Machine-learning estimates.

Q: What does ML-DFT-HSE06 give for C14H24O3CdN4 in P-1?
A: The estimated E_g^SOC is 5.2 eV.

Task: estimate the ML-r²SCAN+U result for Zr3Mn2Ru3O16 in C222.
Answer: energy separation to the next conduction band of the same spin 0.1 eV